Predictions of a model fitted to DFT (not first-principles results):

[ML-r²SCAN] lithium metavanadate [Pnma]: ∂Eg/∂p = 3 meV/GPa
[ML-r²SCAN] Ti3Sn7O20 [Cmmm]: ∂Eg/∂p = 17 meV/GPa
[ML-r2SCAN+rVV10] C11H14O3S2 [P2_1]: ∂Eg/∂p = -98 meV/GPa
[ML-r²SCAN] Cu2BeThTeS3 [Cm]: ∂Eg/∂p = -22 meV/GPa
[ML-r2SCAN+rVV10] ordered SrLa2Te1.6Se2.4 [Pnma]: ∂Eg/∂p = -36 meV/GPa
[ML-r²SCAN] BaAgSrF6 [C2/m]: ∂Eg/∂p = -12 meV/GPa
[ML-r2SCAN+U] zinc manganese tungsten oxide (Zn2MnWO6) [P-1]: ∂Eg/∂p = -53 meV/GPa
[ML-r²SCAN] manganese lithium fluoride (MnLiF4) [P2_1/c]: ∂Eg/∂p = -28 meV/GPa
[ML-r²SCAN] BaPdF5 [P-1]: ∂Eg/∂p = -20 meV/GPa
[ML-r2SCAN+U] AlCoSn2O6 [P1]: ∂Eg/∂p = 11 meV/GPa
[ML-r2SCAN+rVV10] cesium thallium chloride (CsTlCl4) [Pnna]: ∂Eg/∂p = -65 meV/GPa
[ML-r2SCAN+U] magnesium tantalum oxide (Mg2Ta2O7) [C2/m]: ∂Eg/∂p = 1 meV/GPa
[ML-r2SCAN+rVV10] praseodymium nickel antimonide (PrNiSb) [F-43m] (remark: 4f levels left out): ∂Eg/∂p = -2 meV/GPa
[ML-r²SCAN] CsCrP2S7 [C2]: ∂Eg/∂p = 8 meV/GPa
[ML-r2SCAN+rVV10] C16H20Ag2MgN2O22 [P-1]: ∂Eg/∂p = -74 meV/GPa
[ML-r²SCAN] Ra3Ti3O6(BO3)2 [P1]: ∂Eg/∂p = 9 meV/GPa
[ML-r²SCAN] erbium tin sulfide (Er2Sn2S7) [Fd-3m] (remark: 4f levels left out): ∂Eg/∂p = 10 meV/GPa
[ML-r2SCAN+rVV10] bismuth platinum sulfide (BiPtS3) [C2/m]: ∂Eg/∂p = -62 meV/GPa
[ML-r2SCAN+U] manganese zirconium tin oxide (MnZrSnO6) [P4_2nm]: ∂Eg/∂p = 37 meV/GPa
[ML-r²SCAN] strontium lanthanum iridium oxide (SrLa2IrO6) [P2_1/c]: ∂Eg/∂p = -5 meV/GPa
[ML-r2SCAN+rVV10] O6H3N2SBr [P-1]: ∂Eg/∂p = -48 meV/GPa
[ML-r2SCAN+U] NbSb(PO4)2 [P2_1/m]: ∂Eg/∂p = -5 meV/GPa
[ML-r²SCAN] strontium rhodium oxide (SrRh2O4) [Pnma]: ∂Eg/∂p = 11 meV/GPa
[ML-r2SCAN+U] ordered Cs0.6Rb0.4CoF4 [I4/mcm]: ∂Eg/∂p = -3 meV/GPa